Estimated by a model fitted to DFT

hexagonal Tc(10-11) on hexagonal KSnAs(10-10); surrogate r2SCAN+rVV10 (remark: this method failed a lab check: work of separation); work of separation (WoS): 2.2 J/m2
orthorhombic Y3Ge5(001) on cubic ErMg(110); surrogate r2SCAN+rVV10; work of separation (WoS): 2.3 J/m2